Rough figures, taken from calculations and perturbed at random.

For reference, the approximate r²SCAN+rVV10 with HSE06 band edges conduction offset (film less substrate) for magnesium silicide (111)/scandium fluoride (110) is -1.76 eV.
In the approximate r²SCAN description of the Bi-on-N substitutional defect at the interface of In0.25Ga0.75N on (0001)-oriented GaN (0.95×10¹⁴ per cm²), the segregation energy (from the interior of In0.25Ga0.75N) is about 0.05 eV.
Going by approximate r²SCAN, the upper bound on the migration barrier (in all three dimensions) for migration of the B interstitial in wurtzite AlN (singly negative, unpaired electrons: 2) (remark: If the spin changes on the way, to 0 unpaired electrons, the barrier in r2SCAN could be as low as 0.70 eV; In HSE06 the form with 0 unpaired electrons is 0.08 eV lower, and its own barrier is 0.64 eV) should be 2.8 eV.
Going by approximate HSE06 (Ansatz, on a learned potential's structure, mesh ang: 24), the segregation energy per defect for a Σ3(112) grain boundary in W with P for its roomy atom should be about -0.95 eV.
Modelling F-43m CdSe(110) on Fm-3m GeTe(100) with approximate r²SCAN+rVV10 with HSE06 band edges, one finds that the valence offset (film less substrate) is about -1.77 eV.
For Ti migration by the interstitial mechanism in GaAs (F-43m, zinc-blende, charge +2, unpaired electrons: 2), the migration barrier (in all three dimensions) at the approximate HSE06 level of theory is about 1.92 eV.
With exchange and correlation described by approximate r²SCAN (VASP, relaxed), the shift of the electron barrier for the Se impurity occupying Si site 10 in the amorphous Ni0.50Si0.50 contact film on Si (sample 3, neighbouring atoms: 7 Ni and 2 Si) is -0.11 eV.
The approximate r²SCAN prediction for the migration barrier (along [0 0 1]) of migration of the Li interstitial in wurtzite ZnO (singly positive) is 0.59 eV.
Applied to largely disordered Au3Zr on an amorphous alumina substrate, with 2 interfacial O atoms per nm² (remark: a learned potential made the glass), approximate r²SCAN gives the unrelaxed work of separation as about 3.4 J/m².
In this work, the hole barrier for the NbZn3/zinc oxide (0001) metal-semiconductor junction (remark: this method failed its lab check) at the approximate r²SCAN with HSE06 band edges level is about 2.2 eV.
For tin monosulfide monolayer in contact with tantalum disulfide (remark: this method failed a lab check: a barrier's change between two contacts, against spectra), the electron barrier expected from approximate r²SCAN+rVV10 with HSE06 band edges is about 1.66 eV.
If you need the segregation energy (from the interior of Si0.5Ge0.5) for interstitial fluorine at the interface of Si0.5Ge0.5 grown on (001)-oriented silicon (1.69×10¹⁴ per cm²) (remark: the alloy is an ordered stand-in), approximate HSE06 gives about 0.00 eV.
[approximate r²SCAN] The shift of the band offsets (AlAs less GaAs) for the Sb-on-As substitutional defect at the interface of AlAs on (001)-oriented GaAs (1.56×10¹⁴ per cm²) is 0.00 eV.
The approximate HSE06 result for the energy relative to the main interface site (in place of In, in the interior of In0.5Ga0.5P) of Ge substituting for Al, Ga or In at the In0.5Al0.5P/In0.5Ga0.5P(001) interface (1.55×10¹⁴ per cm²) is about -0.01 eV.
